amorphous Si80Fe20 oxynitride with 26% N | ML-r2SCAN meta-GGA (remark: a learned potential made the glass) | static relative permittivity: 6.13
tetragonal CdAs4 in P4_12_12, (100) surface | an ML model of the study of adsorption in HSE06+D4 (starting from r²SCAN's structures) | HSE06-D4 adsorption energy of CO: -0.35 eV